Predictions of a model fitted to DFT for known or invented materials.

| formula | theory | remark | result |
|---|---|---|---|
| β-Al0.75Ga1.25O3/β-Al1.5Ga0.5O3 on β-Ga2O3(001) | an ML model of a dielectric-dependent hybrid + spin-orbit coupling | this method failed a lab check | VBM of β-Al0.75Ga1.25O3 relative to β-Al1.5Ga0.5O3 0.23 eV |
| interface of LaInO3 with CaZrO3, strained to BaHf0.25Sn0.75O3 (001) | an ML model of a dielectric-dependent hybrid + spin-orbit coupling | this method failed a lab check | VBM of LaInO3 relative to CaZrO3 0.57 eV |
| interface of NaTaO3 with NaTa0.5Sb0.5O3, strained to SrTiO3 (001) | an ML model of a dielectric-dependent hybrid + spin-orbit coupling | this method failed a lab check | VBM of NaTaO3 relative to NaTa0.5Sb0.5O3 0.30 eV |
| interface of LaAl0.75Lu0.25O3 with LaSc0.5In0.5O3, strained to LaAl0.25In0.75O3 (001) | an ML model of a dielectric-dependent hybrid + spin-orbit coupling | this method failed a lab check | VBM of LaAl0.75Lu0.25O3 relative to LaSc0.5In0.5O3 0.22 eV |
| BaHf0.25Sn0.75O3/Sr0.5Ca0.5Zr0.5Hf0.5O3 on Ba0.5Pb0.5SnO3(001) | an ML model of a dielectric-dependent hybrid + spin-orbit coupling | this method failed a lab check | VBM of BaHf0.25Sn0.75O3 relative to Sr0.5Ca0.5Zr0.5Hf0.5O3 -0.05 eV |
| K0.5Ag0.5Nb0.5Sb0.5O3/SrZr0.75Ti0.25O3 on NaSbO3(001) | an ML model of a dielectric-dependent hybrid + spin-orbit coupling | this method failed a lab check | VBM of K0.5Ag0.5Nb0.5Sb0.5O3 relative to SrZr0.75Ti0.25O3 0.34 eV |
| interface of NaTa0.5Sb0.5O3 with Sr0.5Pb0.5Hf0.5Ge0.5O3, strained to NdGaO3 (001) | an ML model of a dielectric-dependent hybrid + spin-orbit coupling | this method failed a lab check | VBM of NaTa0.5Sb0.5O3 relative to Sr0.5Pb0.5Hf0.5Ge0.5O3 -1.56 eV |
| interface of PbTiO3 with LaScO3, strained to GdScO3 (001) | an ML model of a dielectric-dependent hybrid + spin-orbit coupling | this method failed a lab check | VBM of PbTiO3 relative to LaScO3 1.06 eV |
| interface of SrSnO3 with Ca0.5Pb0.5SnO3, strained to Ba0.5Pb0.5TiO3 (001) | an ML model of a dielectric-dependent hybrid + spin-orbit coupling | this method failed a lab check | VBM of SrSnO3 relative to Ca0.5Pb0.5SnO3 -1.48 eV |
| SrTiO3/Y0.5Bi0.5ScO3 on SrZr0.5Sn0.5O3(001) | an ML model of a dielectric-dependent hybrid + spin-orbit coupling | this method failed a lab check | VBM of SrTiO3 relative to Y0.5Bi0.5ScO3 -0.32 eV |
| Ba0.5Ca0.5Zr0.75Sn0.25O3/LaScO3 on BaSn0.5Ge0.5O3(001) | an ML model of a dielectric-dependent hybrid + spin-orbit coupling | this method failed a lab check | VBM of Ba0.5Ca0.5Zr0.75Sn0.25O3 relative to LaScO3 -0.61 eV |
| interface of β-Ga2O3 with β-AlGaO3, strained to β-Al0.25Ga1.75O3 (−201) | an ML model of a dielectric-dependent hybrid + spin-orbit coupling | this method failed a lab check | VBM of β-Ga2O3 relative to β-AlGaO3 0.19 eV |
| interface of PbTiO3 with La0.5Bi0.5Al0.25Lu0.75O3, strained to LaScO3 (001) | an ML model of a dielectric-dependent hybrid + spin-orbit coupling | this method failed a lab check | VBM of PbTiO3 relative to La0.5Bi0.5Al0.25Lu0.75O3 0.20 eV |
| KNbO3/LaSc0.75Lu0.25O3 on SrTiO3(001) | an ML model of a dielectric-dependent hybrid + spin-orbit coupling | this method failed a lab check | VBM of KNbO3 relative to LaSc0.75Lu0.25O3 -0.43 eV |
| interface of Ca0.5Pb0.5Zr0.5Sn0.5O3 with SrZr0.75Hf0.25O3, strained to Y0.5Bi0.5Sc0.75Lu0.25O3 (001) | an ML model of a dielectric-dependent hybrid + spin-orbit coupling | this method failed a lab check | VBM of Ca0.5Pb0.5Zr0.5Sn0.5O3 relative to SrZr0.75Hf0.25O3 1.38 eV |
| interface of β-(Al0.25Ga0.75)2O3 with β-(In0.25Ga0.75)2O3, strained to β-Al0.25Ga1.75O3 (001) | an ML model of a dielectric-dependent hybrid + spin-orbit coupling | this method failed a lab check | VBM of β-Al0.5Ga1.5O3 relative to β-In0.5Ga1.5O3 -0.13 eV |
| interface of BaHf0.75Ti0.25O3 with LaLuO3, strained to BaSnO3 (001) | an ML model of a dielectric-dependent hybrid + spin-orbit coupling | this method failed a lab check | VBM of BaHf0.75Ti0.25O3 relative to LaLuO3 -0.47 eV |
| interface of AgTaO3 with BaGeO3, strained to BaSnO3 (001) | an ML model of a dielectric-dependent hybrid + spin-orbit coupling | this method failed a lab check | VBM of AgTaO3 relative to BaGeO3 0.22 eV |
| interface of β-AlGaO3 with β-Al0.75In0.25GaO3, strained to β-Al0.25In0.25Ga1.5O3 (010) | an ML model of a dielectric-dependent hybrid + spin-orbit coupling | this method failed a lab check | VBM of β-AlGaO3 relative to β-Al0.75In0.25GaO3 -0.01 eV |
| interface of KTaO3 with NaNbO3, strained to AgNbO3 (001) | an ML model of a dielectric-dependent hybrid + spin-orbit coupling | this method failed a lab check | VBM of KTaO3 relative to NaNbO3 -0.12 eV |
| interface of SrSnO3 with Ba0.5Sr0.5Zr0.25Hf0.75O3, strained to SrSn0.5Ti0.5O3 (001) | an ML model of a dielectric-dependent hybrid + spin-orbit coupling | this method failed a lab check | VBM of SrSnO3 relative to Ba0.5Sr0.5Zr0.25Hf0.75O3 -0.28 eV |
| β-In0.25Ga1.75O3/β-Al0.75Ga1.25O3 on β-AlIn0.25Ga0.75O3(−201) | an ML model of a dielectric-dependent hybrid + spin-orbit coupling | this method failed a lab check | VBM of β-In0.25Ga1.75O3 relative to β-Al0.75Ga1.25O3 0.27 eV |
| interface of BaZrO3 with SrZr0.75Hf0.25O3, strained to BaSnO3 (001) | an ML model of a dielectric-dependent hybrid + spin-orbit coupling | this method failed a lab check | VBM of BaZrO3 relative to SrZr0.75Hf0.25O3 0.13 eV |
| interface of β-Al0.5In0.25Ga1.25O3 with β-(Al0.75Ga0.25)2O3, strained to β-Ga2O3 (001) | an ML model of a dielectric-dependent hybrid + spin-orbit coupling | this method failed a lab check | VBM of β-Al0.5In0.25Ga1.25O3 relative to β-Al1.5Ga0.5O3 0.34 eV |
| interface of BaZrO3 with NaTa0.5Sb0.5O3, strained to KTaO3 (001) | an ML model of a dielectric-dependent hybrid + spin-orbit coupling | this method failed a lab check | VBM of BaZrO3 relative to NaTa0.5Sb0.5O3 0.18 eV |
| interface of β-(Al0.25Ga0.75)2O3 with β-AlIn0.5Ga0.5O3, strained to β-In0.25Ga1.75O3 (010) | an ML model of a dielectric-dependent hybrid + spin-orbit coupling | this method failed a lab check | VBM of β-Al0.5Ga1.5O3 relative to β-AlIn0.5Ga0.5O3 0.16 eV |
| interface of SrZr0.25Hf0.75O3 with LaScO3, strained to SrTiO3 (001) | an ML model of a dielectric-dependent hybrid + spin-orbit coupling | this method failed a lab check | VBM of SrZr0.25Hf0.75O3 relative to LaScO3 -0.53 eV |
| interface of β-Al0.25In0.5Ga1.25O3 with β-(In0.125Ga0.875)2O3, strained to β-Al0.75Ga1.25O3 (010) | an ML model of a dielectric-dependent hybrid + spin-orbit coupling | this method failed a lab check | VBM of β-Al0.25In0.5Ga1.25O3 relative to β-In0.25Ga1.75O3 0.20 eV |
| interface of YScO3 with Ca0.5Pb0.5HfO3, strained to Ba0.5Sr0.5Sn0.25Ge0.75O3 (001) | an ML model of a dielectric-dependent hybrid + spin-orbit coupling | this method failed a lab check | VBM of YScO3 relative to Ca0.5Pb0.5HfO3 -0.99 eV |
| interface of NaNbO3 with PbHf0.25Ti0.75O3, strained to SrTiO3 (001) | an ML model of a dielectric-dependent hybrid + spin-orbit coupling | this method failed a lab check | VBM of NaNbO3 relative to PbHf0.25Ti0.75O3 -1.22 eV |
| La0.5Bi0.5Al0.25Sc0.75O3/KTa0.75Nb0.25O3 on CaTi0.75Ge0.25O3(001) | an ML model of a dielectric-dependent hybrid + spin-orbit coupling | this method failed a lab check | VBM of La0.5Bi0.5Al0.25Sc0.75O3 relative to KTa0.75Nb0.25O3 1.30 eV |
| interface of K0.5Ag0.5SbO3 with CaSnO3, strained to SrSnO3 (001) | an ML model of a dielectric-dependent hybrid + spin-orbit coupling | this method failed a lab check | VBM of K0.5Ag0.5SbO3 relative to CaSnO3 1.13 eV |